* NaH3F4 (R-3c): ML-DFT-r2SCAN electron effective mass 0.61 m_0